Estimated by a model fitted to DFT

We ran surrogate r2SCAN+rVV10 on fcc Pb(111) with a hexagonal Ru(0001) overlayer and found that its ideal work of separation (W<sub>sep</sub>) is 2.54 J/m².

We ran surrogate r2SCAN+rVV10 on cubic RuSi(100) with a cubic CsPbF<sub>3</sub>(100) overlayer and found that its ideal work of separation (W<sub>sep</sub>) is 0.89 J/m².